Surrogate-model predictions for materials that may not exist

According to ML-r2SCAN, glassy hafnium scandium silicon zinc oxynitride (Hf<sub>0.61</sub>Sc<sub>0.23</sub>Si<sub>0.11</sub>Zn<sub>0.05</sub>O<sub>0.77</sub>N<sub>0.71</sub>) (remark: a learned potential made the glass) has a static dielectric constant of 22.0.

According to ML-r2SCAN with HSE06 band edges, the GaAs (001)–Ti<sub>2</sub>Ga interface (remark: this method failed a lab check) has an electron barrier of 0.57 eV.

At the ML-r2SCAN level, monoclinic intermetallic Sr<sub>2</sub>Co<sub>2</sub>Pt<sub>3</sub> in #12 shows a shear modulus of 35.9 GPa.

At the ML-r2SCAN+rVV10 level, rhombohedral intermetallic Rb<sub>5</sub>AgBi<sub>2</sub> in #166 shows an electron effective mass of 0.167 m_e.

According to ML-r2SCAN with HSE06's shift, amorphous Y40Si22Lu22Hf16 oxide (remark: a learned potential made the glass; this method failed a lab check) has a predicted Tauc gap of 5.71 eV.

According to ML-r2SCAN+rVV10, Co (0001)/VN (001) (remark: this method failed a lab check) has a work of separation of 2.43 J/m².

According to ML-r2SCAN, glassy Sb<sub>0.41</sub>Se<sub>0.27</sub>Ge<sub>0.16</sub>Te<sub>0.16</sub> (remark: a learned potential made the glass) has a static dielectric constant of 33.1.

According to ML-RPBE, a (331)-oriented surface of cubic intermetallic TaMnRuRh in #216 has an adsorption energy of N by RPBE of -1.02 eV.

At the ML-r2SCAN level, glassy silicon aluminum titanium oxynitride (Si<sub>0.71</sub>Al<sub>0.19</sub>Ti<sub>0.1</sub>O<sub>1.096</sub>N<sub>0.54</sub>) (remark: a learned potential made the glass) shows a predicted gap with tail states of 2.09 eV.

According to ML-r2SCAN+rVV10, 1L-MoSSe (Se side down)/HfSiS has a unrelaxed work of separation of 0.30 J/m².

At the ML-HSE06+SOC level, In0.5Ga0.5As0.8125P0.1875/Ge on InP(001) (remark: this method failed a lab check) shows a hole barrier from the first layer into the second of -0.67 eV.

At the ML-r2SCAN level, triclinic Cs<sub>4</sub>PoO<sub>4</sub> in #2 shows a formation energy of -1.36 eV/atom.

According to ML-r2SCAN+rVV10, amorphous Ge18S60Te22 (remark: a learned potential made the glass) has a Young's modulus of 14.7 GPa.

At the ML-r2SCAN+rVV10 level, BaLiAl2GaN4 in P-3m1 shows a hole mass of 1.35 m_e.

According to ML-r2SCAN+rVV10, glassy tellurium barium boron oxynitride (Te<sub>0.73</sub>Ba<sub>0.22</sub>B<sub>0.05</sub>O<sub>0.971</sub>N<sub>0.523</sub>) (remark: a learned potential made the glass) has a formation energy of -1.16 eV/atom.

According to ML-HSE06, glassy Se<sub>0.46</sub>Sb<sub>0.39</sub>Si<sub>0.15</sub> (remark: a learned potential made the glass) has a predicted gap without tail states of 1.75 eV.

According to ML-r2SCAN, monoclinic gold germanide (Au<sub>3</sub>Ge<sub>4</sub>) in #12 has a bulk modulus of 87 GPa.

At the ML-r2SCAN+rVV10 level, AgSr6ScTe4S6 in P-3 shows a formation energy of -1.83 eV/atom.

At the ML-r2SCAN level, orthorhombic Ag<sub>7</sub>Ge<sub>3</sub>Pd<sub>2</sub> in #69 shows a plasma frequency of 5.53 eV.

According to ML-r2SCAN, hexagonal yttrium tantalum phosphide (YTaP<sub>4</sub>) in #191 has a predicted band gap of 0.00 eV.

At the ML-r2SCAN level, orthorhombic intermetallic GdNi<sub>2</sub>Ga<sub>3</sub> in #63 shows a formation energy of -0.58 eV/atom.

According to ML-r2SCAN+rVV10, monolayer PdS2 on WSi2(110) has a unrelaxed work of separation of 1.85 J/m².

At the ML-HSE06 level, a (201)-oriented surface of monoclinic Si<sub>4</sub>B<sub>30</sub>As<sub>4</sub>P in #12 (from the bulk band edges) shows an ionization potential of 6.19 eV.

At the ML-HSE06 level, a Mg antisite on the N site in rhombohedral magnesium carbodiimide (MgCN<sub>2</sub>) in #166 (remark: further charges may be stable) shows a transition level above valence band (+1/0) of 3.18 eV.